- Al(111)/MgSiAs2(001) interface: ML-r²SCAN+rVV10 (remark: this method failed a lab check) work of separation 1.29 J/m²
- Sr2TaO(PO4)2H in P-1: ML-DFT (r2SCAN) (remark: without LO-TO splitting) highest zone-center phonon 2952 cm-1